Rough figures, taken from calculations and perturbed at random

Crystal & Space group & Case & Theory & Remark & Result \\
\hline
diamond cubic Si & Fd-3m & interstitial H next to interstitial O & approximate HSE06 hybrid DFT & - & binding energy (positive if they attract) (H_i(-1) + O_i(0) → H_i–O_i(-1)) 0.17 eV \\
monoclinic HfO2 & P2_1/c & La on the Hf site complexed with an interstitial Li atom & approximate HSE06 hybrid DFT & the host may rearrange around La_Hf(+2) & binding energy (positive if they attract) (Fermi level at the host's own trapped hole's level) -0.16 eV \\